Estimates, from a fitted model

For each compound: ML-estimated shear modulus [GPa]; ML-estimated atomic volume [Å³/atom]; ML-estimated bulk modulus [gigapascals]
Cd2SiS4, 19.5 23 47.4
O7Y2Zr2, 92 13.1 167
NdCO3, 43.1 12.4 98
K3B3Se10, 8.1 26 16.8
CuTb2BaO5, 65 13.9 133
hexagonal Pd7BiNd (space group P63/mmc), 43.3 17.0 135
NiRb, 5.2 37 13.4
PtCoGdNaO4, 52 12.4 122
AgSe, 11.2 23 40.8
GaRu6SiN4, 93 11.4 268
TiC0.9212Ga0.0588, 172 10.7 229
PdSr2F6, 27.0 15.6 67
N5Y6, 95 15.7 149
Fe4InLa, 41.1 17.1 90
Ce0.94Tb0.06O1.935, 82 13.3 203
Nb2Eu2B2Sb4O21, 60 12.6 116